Estimates, from a fitted model

For each compound: ML-estimated total thermal conductivity [W/(m K)]; ML-estimated Young's modulus [GPa]
YbPd2Mg2: 47.8, 67
AgVHf (Im-3m, cubic): 17.3, 143
Al4Si3O12: 8.8, 227
IrCdK (F-43m, cubic): 12.7, 58
Rb2Na13In3P8: 1.33, 38.8
CsZr0.21W1.79O6: 1.57, 94
Ag9RbSe5: 0.222, 34.8
Ge0.91Sn0.09O2: 18.2, 191